Estimates, from a fitted model

# ML-estimated volume per atom [Å³ per atom]; ML-estimated energy of formation [eV/atom]; ML-estimated shear modulus μ [GPa]
SrTi(FeO<sub>3</sub>)<sub>2</sub> = 11.2 -2.54 75
GdRh3Si = 15.8 -0.90 69
RbAg<sub>2</sub>I<sub>3</sub> = 38 -0.78 5.1
NaErFe<sub>2</sub>I<sub>2</sub>O<sub>7</sub> = 15.5 -1.86 31.1
RbV3Te2O12 (P63) = 14.4 -1.97 25.7
Er<sub>2</sub>Fe<sub>15</sub>Al<sub>2</sub> = 13.7 -0.13 64
PrCoGe<sub>2</sub> = 18.7 -0.67 48.4
Y<sub>2</sub>Sn<sub>5</sub>Cu<sub>2</sub> = 22 -0.51 35.3
Lu2Pt2O7 (Fd-3m) = 11.6 -2.19 92
Cr<sub>1.98</sub>Fe<sub>0.02</sub>F<sub>5</sub> = 12.8 -2.84 30.1
Sc<sub>5</sub>CoRe<sub>3</sub>O<sub>16</sub> = 11.3 -2.77 74
RbAsO<sub>3</sub> = 17.5 -1.78 14.7
Nb<sub>2</sub>Mn<sub>2</sub>O<sub>3</sub> = 12.4 -1.90 76
Rb<sub>2</sub>AgAs<sub>3</sub>S<sub>6</sub> = 27 -0.56 9.3
CsGdBeS<sub>3</sub> = 25 -1.84 19.9
K<sub>4</sub>Hg<sub>0.92</sub>Zn<sub>0.08</sub>P<sub>2</sub> = 36 -0.49 8.4
TlNb<sub>2</sub>H<sub>5</sub>Se<sub>8</sub> = 22 -0.41 9.1
Nb<sub>3</sub>Y<sub>2</sub>Si<sub>4</sub> = 17.8 -0.84 92
Mg<sub>2</sub>SiIr<sub>5</sub>N<sub>2</sub> = 12.7 -0.47 95
BaTlPd = 28 -0.57 16.9
BaP2C2O2 = 18.5 -1.20 12.3
Na5GeSb3 = 29 -0.42 10.9
monoclinic K3O8P2Sm (P21/m) = 14.6 -2.94 29.9
Sn<sub>2</sub>B<sub>2</sub>C<sub>10</sub>Br<sub>2</sub>O<sub>11</sub> = 17.5 -0.91 8.5